Estimated by a model fitted to DFT

Calculations on Zr3Te (100) covered by hexagonal NbN (10-12) with estimated r²SCAN+rVV10 yield an ideal work of separation of 4.21 J/m².
With estimated r²SCAN+rVV10, we obtain for LaCd (110) covered by Nb2C (100) an ideal work of separation of 2.51 J/m².
With estimated r²SCAN+rVV10, we obtain for BaF2 (110) covered by CuAl2 (110) (remark: this method failed a lab check: work of separation) an ideal work of separation of 0.84 J/m².
Calculations on Sn (100) covered by FeNi3 (111) with estimated r²SCAN+rVV10 yield an ideal work of separation of 2.75 J/m².
With estimated r²SCAN+rVV10, we obtain for LiGa (110) covered by TiSi2 (010) (Fddd) an ideal work of separation of 1.76 J/m².
With estimated r²SCAN+rVV10, we obtain for Pnma Cr3C(001) on I41/a HfGeO4(001) (remark: this method failed a lab check: work of separation) an ideal work of separation of 2.75 J/m².
With estimated r²SCAN+rVV10, we obtain for NaBr (100) covered by Ag2F (01-11) (remark: this method failed a lab check: work of separation) an ideal work of separation of 0.49 J/m².
With estimated r²SCAN+rVV10, we obtain for Fm-3m TaC(100) on Pm-3m LaZn(110) an ideal work of separation of 2.26 J/m².
With estimated r²SCAN+rVV10, we obtain for Fe2O3 (0001) covered by TbN (100) an ideal work of separation of 2.29 J/m².
Calculations on Bi2O3 (−101) (bismite type) covered by In (101) with estimated r²SCAN+rVV10 (remark: this method failed a lab check: a work of adhesion's change between two substrates) yield an ideal work of separation of 0.63 J/m².
Calculations on YPd3 (100) covered by Ni2In3 (01-11) with estimated r²SCAN+rVV10 yield an ideal work of separation of 2.82 J/m².
Calculations on Ga (111) covered by TiSi2 (010) (Fddd) with estimated r²SCAN+rVV10 yield an ideal work of separation of 2.14 J/m².
Calculations on BiOCl (001) (matlockite type) covered by Pb (001) with estimated r²SCAN+rVV10 (remark: this method failed a lab check: a work of adhesion's change between two substrates) yield an ideal work of separation of 0.33 J/m².
Calculations on Ge (110) covered by WSi2 (110) with estimated r²SCAN+rVV10 (remark: this method failed a lab check: work of separation) yield an ideal work of separation of 2.25 J/m².
Calculations on P63/mmc Ti2GaN(0001) on Pm-3m NbIr3(111) with estimated r²SCAN+rVV10 yield an ideal work of separation of 5.71 J/m².
Calculations on NbFeSb (100) covered by TiAlN2 (110) [rock salt (100)] with estimated r²SCAN+rVV10 (remark: this method failed a lab check: work of separation) yield an ideal work of separation of 2.5 J/m².
Calculations on P63/mmc Mg(0001) on Pm-3m HoRh(110) with estimated r²SCAN+rVV10 yield an ideal work of separation of 1.91 J/m².
With estimated r²SCAN+rVV10, we obtain for CaI2 (0001) covered by hexagonal CdSe (11-20) an ideal work of separation of 0.16 J/m².
Calculations on GaAs (111)B covered by PbS (111) with estimated r²SCAN+rVV10 yield an ideal work of separation of 1.19 J/m².
Calculations on Na2Te (111) covered by MoB2 (10-14) with estimated r²SCAN+rVV10 (remark: this method failed a lab check: work of separation) yield an ideal work of separation of 0.73 J/m².
Calculations on Pm-3m TmIn3(111) on Fm-3m Rh(111) with estimated r²SCAN+rVV10 yield an ideal work of separation of 3.53 J/m².
Calculations on F-43m CuCl(110) on Cmcm NaAlF4(010) with estimated r²SCAN+rVV10 yield an ideal work of separation of 0.23 J/m².
With estimated r²SCAN+rVV10, we obtain for LaOS (201) covered by Cu2GeTe3 (010) (remark: this method failed a lab check: work of separation) an ideal work of separation of 0.49 J/m².
With estimated r²SCAN+rVV10, we obtain for As (0001) covered by NiSi (001) an ideal work of separation of 1.38 J/m².
Calculations on Pmmn RuB2(100) on Imm2 SrSi6N8(110) with estimated r²SCAN+rVV10 (remark: this method failed a lab check: work of separation) yield an ideal work of separation of 2.75 J/m².
With estimated r²SCAN+rVV10, we obtain for Cu2HgSiTe4 (110) covered by DyCl3 (021) an ideal work of separation of 0.19 J/m².
With estimated r²SCAN+rVV10, we obtain for F-43m ScNiSb(110) on P42/mnm MgF2(110) an ideal work of separation of 0.52 J/m².
With estimated r²SCAN+rVV10, we obtain for Cs2TeBr6 (111) covered by Tm2O2S (0001) an ideal work of separation of 0.33 J/m².
With estimated r²SCAN+rVV10, we obtain for LiGaO2 (010) (β-NaFeO2 type) covered by Ta (110) (remark: this method failed a lab check: a work of adhesion's change between two substrates) an ideal work of separation of 2.6 J/m².
With estimated r²SCAN+rVV10, we obtain for Rb2SnCl6 (110) covered by LaH2 (110) (remark: this method failed a lab check: work of separation) an ideal work of separation of 1.61 J/m².
Calculations on CdGeAs2 (110) covered by CuInSe2 (110) with estimated r²SCAN+rVV10 yield an ideal work of separation of 1.18 J/m².
With estimated r²SCAN+rVV10, we obtain for Ti6O (0001) covered by Pd4Se (100) an ideal work of separation of 5.34 J/m².